## CaCuTiP3S12 (R3c)
ML-r²SCAN results
gap slope with pressure: 4 meV/GPa

## Sr2Ba2Sb2Se (I4/mmm)
ML-r2SCAN+rVV10 results
gap slope with pressure: -46 meV/GPa

## PdMg2SeO6 (C2/m)
ML-r²SCAN results
gap slope with pressure: 17 meV/GPa

## Fr3B12H12I (R-3m)
ML-r²SCAN results
gap slope with pressure: 135 meV/GPa

## calcium aluminum molybdenum oxide (CaAl3Mo3O10) (P-4m2)
ML-r²SCAN results
gap slope with pressure: -5 meV/GPa

## scandium vanadium oxide (Sc7V9O24) (P1)
ML-r2SCAN+U results
gap slope with pressure: -9 meV/GPa

## Ba12Te6P3N (I213)
ML-r2SCAN+rVV10 results
gap slope with pressure: -50 meV/GPa

## CaMnSiS4 (Pmn21)
ML-r²SCAN results
gap slope with pressure: -58 meV/GPa

## Li3KSiS4 (P-1)
ML-r2SCAN+rVV10 results
gap slope with pressure: -3 meV/GPa

## sodium lithium silver sulfide (NaLi2AgS2) (Ibam)
ML-r2SCAN+rVV10 results
gap slope with pressure: 20 meV/GPa

## C5F7As3O2 (P-1)
ML-r2SCAN+rVV10 results
gap slope with pressure: -93 meV/GPa

## barium manganese rhenium oxide (Ba4MnRe2O12) (R-3m)
ML-r2SCAN+U results
gap slope with pressure: -36 meV/GPa

## C12H34Gd2Br2O26P4 (P-1)
ML-r2SCAN+rVV10 results
gap slope with pressure: 30 meV/GPa

## Mg3As2O8 (Cmce)
ML-r²SCAN results
gap slope with pressure: 40 meV/GPa

## K6Pa3Nb2AsO18 (P4mm)
ML-r²SCAN results
gap slope with pressure: 16 meV/GPa

## strontium silver scandium oxide (SrAgScO3) (P21/m)
ML-r²SCAN results
gap slope with pressure: 15 meV/GPa